| formula | theory | remark | ideal work of separation (W_sep) [J/m2] |
|---|---|---|---|
| hexagonal InN(0001)A/fcc Cu(111) junction | ML-r2SCAN+rVV10 | this method failed a lab check | 2.57 |